Estimates, from a fitted model

Columns: ML-estimated thermal conductivity κ [W/(cm K)]; ML-estimated mean atomic volume [Å^3]
In2W | 0.12, 20.6
KAsS2 | 0.015, 27.6
La2CCl2 | 0.022, 25.7
In4O3 (space group I-43d) | 0.024, 17.72
Ti3NiTe6 | 0.012, 23.9
Li0.528Cu0.352Ag0.1InTe2 (space group I-42d, No. 122) | 0.015, 31.0
Si13O24 | 0.072, 13.09
NaTlI2 | 0.0037, 37.2
Sc2SiTe | 0.13, 22.6
Lu3NbS7 | 0.010, 20.3
Li2ZrSO6 | 0.031, 10.81
Rb2GeB4Se9 | 0.013, 25.0
SrBa0.9Ca0.1MgAs2 | 0.011, 29.6
Ag2CdTe2 | 0.0038, 26.1
LiLu(WO4)2 | 0.031, 11.79
Rb3Fe4Ni2Bi9Se23 | 0.0062, 26.8
RbSe6 | 0.0074, 30.2
Cu2Nb | 0.56, 13.66
Ba2NaTa3O10 | 0.017, 14.15
CeFe4Sn12 | 0.050, 21.0
Al2GeO5 | 0.08, 10.66
Sc2S2.94O0.06 | 0.033, 20.8
Ca(HS)2 | 0.071, 18.38
K3Rb6H3Cl4O4 | 0.008, 24.5
NaCaAs3O9 | 0.025, 13.36
Ge3As4 | 0.051, 22.9
BaEu2Te4 | 0.008, 35.6
Ta4GeS4 | 0.023, 18.83
Sn2CS | 0.11, 20.4
EuSi10 | 0.13, 18.67
Na4MgW3O12 | 0.018, 12.85
Ag3ErSb2 | 0.12, 22.0